Machine-learning estimates for possibly hypothetical materials:

compound & functional & n-type SBH [eV] \\
\hline
Si2N2O (010)–Re (0001) interface & ML-r2SCAN+rVV10 with HSE06 band edges & 4.1 \\
CuAu(101) on HfO2(111) (baddeleyite structure) & ML-r2SCAN+rVV10 with HSE06 band edges & 2.0 \\